This document contains no calculations or measurements, only machine-learned estimates of what each named method would give. Some random noise has been added.

We consider an interface between MgIn (relaxed from COD 1538230) and Si(001) containing an extra Ag atom between lattice sites (remark: an idealized interface), for which the ML-predicted r2SCAN segregation energy (final minus initial energy as the dopant leaves the semiconductor interior for the best interface site) is about -2.6 eV.
For the Ru_i defect held at the vacancy-centred MgV cluster in germanium (remark: all defects neutral), ML-predicted HSE06 gives the incremental interstitial binding energy as about 2.4 eV.
Within the ML-predicted r2SCAN approximation, the bulk-to-interface segregation energy for the Ru_i defect at the interface of Ge(110) with an overlayer of VNi3 (relaxed from COD 1537762) (remark: an idealized interface) takes the value about -2.3 eV.
The ML-predicted r2SCAN segregation energy (best interface site versus semiconductor bulk, negative values favour pile-up) for one S atom in an interstitial position at the junction of amorphous AlO1.29N0.14 and Si(001) (remark: an idealized interface; a learned potential made the glass) is -1.92 eV.
The table lists the ML-predicted HSE06 neutral-pair binding energy for Si with Zr at a site normally held by Si sitting right next to interstitial Co as 1.9 eV.
In this work, the pair binding energy (neutral charge states, negative if unbound) for the nearest-neighbour configuration of S on the Ge sublattice and one Na atom in place of a host Si atom in SiGe, ordered as zinc blende (the real alloy is random) at the ML-predicted HSE06 level is 3.1 eV.
The ML-predicted r2SCAN result for the dopant segregation energy (positive if the dopant prefers the semiconductor interior to every interface site) of a substitutional Ga atom at the buried interface of CoSi2-covered Ge(001) (remark: an idealized interface) is -0.3 eV.
Q: What is the ML-predicted HSE06 defect-pair binding energy (all species neutral, positive for attraction) for Au occupying one Si site as a nearest neighbour of Na at an interstitial site in 4H-SiC? A: 3.1 eV.
